Estimated by a model fitted to DFT

Na(110) on top of cubic TaN(100) by estimated r²SCAN+rVV10 → work of separation W_sep 0.67 J/m^2
NbSb2(10-1) on top of TeO2(100) by estimated r²SCAN+rVV10 (remark: this method failed a lab check: work of separation) → work of separation W_sep 0.36 J/m^2
cubic ZrO2(111) on top of Cu3AsS4(010) by estimated r²SCAN+rVV10 → work of separation W_sep 0.67 J/m^2
Y(0001)–tungsten carbide-type TaN(10−10) interface by estimated r²SCAN+rVV10 (remark: this method has passed no lab check, and failed one on pairs that react) → work of separation W_sep 3.18 J/m^2
TiB2(10-11) on top of BaF2(111) by estimated r²SCAN+rVV10 (remark: this method failed a lab check: work of separation) → work of separation W_sep 0.85 J/m^2
PrHg(110) on top of Si3Ge(110) [diamond structure (100)] by estimated r²SCAN+rVV10 (remark: this method failed a lab check: work of separation) → work of separation W_sep 2.18 J/m^2
Au(100) on top of Cs(110) by estimated r²SCAN+rVV10 → work of separation W_sep 1.19 J/m^2
Pm-3m NiAl(110) on Cmcm FeAl6(001) by estimated r²SCAN+rVV10 → work of separation W_sep 2.87 J/m^2
Nb3Ge(110) on top of HoTl(110) by estimated r²SCAN+rVV10 → work of separation W_sep 3.14 J/m^2
ScB2(11-20) on top of TiAl(110) by estimated r²SCAN+rVV10 → work of separation W_sep 3.43 J/m^2
BeS(110) on top of Ge(111) by estimated r²SCAN+rVV10 → work of separation W_sep 0.77 J/m^2
IrO2(110) on top of Ir3Ge7(100) by estimated r²SCAN+rVV10 → work of separation W_sep 2.6 J/m^2